β-Al0.75Ga1.25O3/β-Al1.25In0.5Ga0.25O3 on β-Al0.5Ga1.5O3(010) | an ML model of a dielectric-dependent hybrid + spin-orbit coupling (remark: this method failed a lab check) | electron barrier from the first layer into the second: -0.46 eV